Output of a DFT surrogate for materials that may not exist (not calculations)

When BaAcMnSe4 (space group Cmcm) is calculated with ML-r2SCAN, the spin polarisation at the Fermi level is 100 %.

When Sr4SbS2 (space group Cmcm) (at 300 K) is calculated with ML-r2SCAN+rVV10, the phonon thermal conductivity for a grain size of 100 nm is 1.38 W/m-K.